glassy Al0.66Ge0.34O1.67
functional: ML-r2SCAN+rVV10
remark: a learned potential made the glass
Young's modulus: 129 GPa